{"formula": "Ba4Sc6O13", "sg": "Iba2", "xc": "ML-DD-r2SCANH with spin-orbit coupling", "estimated band gap Eg [eV]": 4.98}
{"formula": "melt-quenched amorphous Se-Te (42 at.% Te, balance Se)", "xc": "ML-r²SCAN", "remark": "a learned potential made the glass", "static dielectric constant": 21.7}
{"formula": "trigonal Si3N4(10-10)/In4Sn3O12(001)", "xc": "ML-r2SCAN+rVV10", "remark": "this method failed a lab check", "work of separation [J m⁻²]": 2.74}
{"formula": "crystalline HfVN2 gate on Al2O3", "xc": "ML-r²SCAN", "remark": "a learned potential made the glass", "unrelaxed work of separation [J m⁻²]": 1.71}
{"formula": "BaCa(HPO4)2", "sg": "P2_1/c", "xc": "ML-r²SCAN", "heat of formation [eV atom⁻¹]": -2.62}
{"formula": "WSbPS2", "sg": "Pca2_1", "xc": "ML-r²SCAN", "ion-clamped dielectric constant (r²SCAN)": 12.8}
{"formula": "VP on AlGaSb2(001)", "xc": "ML-r²SCAN", "interface energy per unit area [J m⁻²]": 1.42}
{"formula": "SrSc2Se4", "sg": "Pnma", "xc": "ML-evGW0", "estimated band gap Eg [eV]": 2.48}
{"formula": "CaGa3AgB3Pd6", "sg": "Pm", "xc": "ML-r²SCAN", "heat of formation [eV atom⁻¹]": -0.41}
{"formula": "W3Bi gate on ZrO2", "xc": "ML-r²SCAN", "remark": "a learned potential made the glass", "unrelaxed work of separation [J m⁻²]": 0.37}
{"formula": "TiO2(101) (I4_1/amd)/SrAu2O4(110) stack", "xc": "ML-r2SCAN+rVV10 with HSE06 band edges", "barrier height for holes going from TiO2 to SrAu2O4 [eV]": -0.99}
{"formula": "Zr3NiTi", "sg": "Cccm", "xc": "ML-r²SCAN", "bulk modulus [GPa]": 108}
{"formula": "SmRhIr", "sg": "Imma", "xc": "ML-r²SCAN", "modulus of rigidity (G) [GPa]": 72}
{"formula": "NpMnGe", "sg": "Pnma", "xc": "ML-r²SCAN", "remark": "without LO-TO splitting", "highest phonon wavenumber at q = 0 (without LO–TO splitting) [cm^-1]": 210}
{"formula": "(0001) Ca3AlN3 surface", "sg": "P6_3/m", "xc": "ML-r²SCAN", "specific surface energy [J m⁻²]": 0.74}
{"formula": "VO(PO4)", "sg": "P4/n", "case": "V vacancy, in the growth that favours it most", "xc": "ML-r2SCAN+rVV10 with HSE06 band edges", "remark": "further charges may be stable", "energy of defect formation with the Fermi level at the gap centre [eV]": 7.23}